Estimated by a model fitted to DFT

compound, method, remark, work of separation [J/m^2]
Pnma PdGe(101) on Fm-3m Na2Se(111), ML-r2SCAN+rVV10, this method failed a lab check: work of separation, 0.5